Machine-learning estimates, not calculations

Task: estimate the ML-r2SCAN+rVV10 result for a film of Mo3Ge(110) (Pm-3n) on Al(111) (Fm-3m).
Answer: ideal work of separation (W_sep) 4.44 J m⁻²

Q: What does ML-r2SCAN+rVV10 give for the Cr(110)/ZnF2(100) (rutile structure) interface (remark: this method has passed no lab check, and failed one on pairs that react)?
A: The separation work is 2.07 J m⁻².

Q: What does ML-r2SCAN+rVV10 give for a film of Ca(100) (Fm-3m) on YGa2(10-11) (P6/mmm)?
A: The ideal work of separation (W_sep) is 1.7 J m⁻².

Task: estimate the ML-r2SCAN+rVV10 result for a film of ThTe(111) (Pm-3m) on BaTiO3(100) (P4mm) (remark: this method failed a lab check: work of separation).
Answer: ideal work of separation (W_sep) 2.68 J m⁻²

Q: What does ML-r2SCAN+rVV10 give for a film of GaSb(110) (F-43m) on YF3(010) (Pnma)?
A: The ideal work of separation (W_sep) is 0.32 J m⁻².

Q: What does ML-r2SCAN+rVV10 give for a film of Nb2C(100) (Pnma) on RbLuS2(10-11) (R-3m) (remark: this method failed a lab check: work of separation)?
A: The ideal work of separation (W_sep) is 1.34 J m⁻².

Task: estimate the ML-r2SCAN+rVV10 result for R-3c LaCuO3(11-20) on F-43m ZnS(110) (remark: this method failed a lab check: work of separation).
Answer: ideal work of separation (W_sep) 1.12 J m⁻²

Q: What does ML-r2SCAN+rVV10 give for I41/amd ZrSiO4(100) on I4/mmm Ba2ZnN2(110)?
A: The ideal work of separation (W_sep) is 0.75 J m⁻².